A fitted model's guesses (not first-principles results)

compound & symmetry & functional & resistivity ρ at 300 K [μΩ-cm] \\
\hline
P$_{4}$Ru$_{6}$Sc & P$\bar{6}$m2, no. 187 & ML-r2SCAN meta-GGA & 47 \\